Please note that all values here are machine-learned estimates of the indicated method's results, not actual calculations or measurements. Some random noise has been added.

Question: For the Mn–Na complex (Mn_Ge–Naᵢ) in zinc-blende SiGe (ordered alloy), what is the binding energy (positive if they attract) (between neutral defects) in ML-estimated HSE06? Answer: about 1.56 eV.
Our ML-estimated HSE06 estimate of the pairing energy (neutral defects, energy cost of separating the pair) for S on Ge's site next to Zr on Si's site in zinc-blende SiGe (F-43m, an ordered alloy) is 2.51 eV.
With ML-estimated HSE06, the pairing energy for neutral defects (energy cost of separating the pair) for Al on Ge's site next to Co on Ge's site in diamond-cubic Ge (Fd-3m) is 0.5 eV.
Result for a vacancy–N defect pair (V_O–N_O) in cuprite (Cu2O), ML-estimated HSE06 level, association energy for neutral pair from neutral constituents (energy released on pairing): 0.5 eV.
ML-estimated r2SCAN interfacial segregation energy for the C_Si substitutional defect in the interfacial region of Sc3Si5/Si (001) (remark: an idealized interface): -0.3 eV.
Q: What is the ML-estimated HSE06 interstitial trapping energy for the Ta_i defect added to the vacancy-centred Ga3V cluster in germanium (Ge) (remark: all defects neutral)? A: about 2.9 eV.
With the ML-estimated HSE06 functional, the binding energy E$_b$ for neutral pair from neutral constituents (isolated defects minus complex) for the Na–Sb complex (Na$_\text{i}$–Sb$_\text{Zn}$) in wurtzite zinc monoxide works out to about 0.6 eV.
ML-estimated r2SCAN predicts the interface segregation energy (referenced to the dopant inside the semiconductor, negative if the best interface site attracts it) for Re on Si (001) with an extra Fe atom between lattice sites at the interface (remark: an idealized interface) to be -2.4 eV.
Checked the ML-estimated HSE06 E_bind (> 0 is attractive) for neutral defects for the carbon–copper complex (C_i–Cu_i) in fluorite calcium fluoride and got 5.4 eV.
Going by ML-estimated HSE06, the complex binding energy (neutral defects, isolated defects minus complex) for a substitutional indium atom next to the silver interstitial in α-Ge should be 1.4 eV.
For an interface holding a sheet density of 3.8e14 O atoms per cm² between Mg (0001) and TiB (210) (remark: not checked against measurements), ML-estimated r2SCAN gives the interfacial work of separation (both surfaces relaxed, impurity retained by the one that binds it more strongly) as about 1.61 J m-2.
We consider Sn on Si's site next to interstitial Pt in diamond cubic Si (Fd-3m), for which the ML-estimated HSE06 binding energy (positive if they attract) (between neutral defects) is 0.55 eV.
In ML-estimated r2SCAN, the work of separation (relaxed, with the impurity staying on whichever surface gives the lower energy) associated with Ru (0001) on SrO (001) with 1.1e15 atoms/cm² of Cl trapped beneath the film (remark: not checked against measurements) is about 0.39 J m-2.
Evaluating the complex binding energy (> 0 is attractive) for neutral defects for a defect pair of tin incorporated on the germanium sublattice and silver incorporated on the germanium sublattice in zinc-blende Si0.5Ge0.5 (an ordered alloy) with ML-estimated HSE06 gives -0.1 eV.
The Eb (neutral defects, > 0 is attractive) obtained with ML-estimated HSE06 for a vacancy of Ga next to Pd on Ga's site in CuAu-I ordered InGaAs2 (P-4m2, an ordered alloy) is 1.4 eV.
